Machine-learning estimates, not calculations

formula, theory, ideal work of separation [J/m2]
Fm-3m ZrN(100) on P42/mnm IrO2(100), ML-r2SCAN+rVV10, 3.9